Estimates, from a fitted model

# ML-estimated volume per atom [Å³ per atom]; ML-estimated total thermal conductivity [W/(cm K)]; ML-estimated highest Raman-active frequency [cm⁻¹]; ML-estimated shear modulus [gigapascals]
In0.41Ga0.59N: 12.94, 0.352, 698, 90
CsPd2Cl1.07Br3.93: 31.0, 0.0076, 321, 6.2
Ag4HfS4: 21.4, 0.00393, 351, 13
KHfRbTe3: 38.3, 0.0066, 198, 9
TlRb3Br6 (No. 14): 38.2, 0.00391, 170, 5.3
Rb3Zn4Sb3Mo2O19: 15.08, 0.0147, 930, 33
CuH2VSO3F: 11.50, 0.0171, 2206, 21
AlTlP2Se6: 26.2, 0.0080, 548, 11
SmPtMg0.8Al0.2: 21.4, 0.123, 278, 32
Cu2Rb3Te5O10: 18.04, 0.0136, 696, 19
Li3Al0.02In0.98O3 (No. 165): 9.98, 0.0445, 643, 58
Zn0.05Ni0.95SnLa2O6: 12.76, 0.0300, 687, 70
CuFe2O10Se3: 13.19, 0.0234, 897, 25
Rh16In6Si7 (No. 225): 14.62, 0.168, 377, 77
Rh4Al12Sr3: 18.04, 0.076, 380, 60
Tb4As6O21: 12.86, 0.060, 884, 58
KBa2Nb3O10: 14.77, 0.0178, 866, 56
La2Na: 38.3, 0.097, 141, 10
MnGd2Te5Cl2O13: 16.49, 0.0110, 761, 26
CuCl2O4: 14.88, 0.0212, 977, 14
BiNaP2H2O8 (No. 9): 11.85, 0.0133, 1885, 27
Ag4AsO2N: 15.29, 0.0089, 717, 17
Dy4In7BiSe9S9: 24.2, 0.0074, 300, 24
ArHf2Rh2: 17.95, 0.121, 287, 39
Pnc2 Al5Ta3O15: 9.83, 0.055, 903, 130
DyB2Fe: 11.73, 0.070, 684, 110
Si0.75Ag2Ge0.25O3: 13.59, 0.0093, 1020, 21
YBa2AsS2O12: 14.09, 0.0161, 1167, 31
Mn2MoO5: 12.75, 0.0236, 837, 35
Lu0.81Yb0.19VO4: 12.94, 0.058, 928, 55
NaInH8N4: 10.34, 0.0288, 3327, 15
TaH5C2SeCl5 (No. 14): 17.64, 0.0117, 2807, 5.8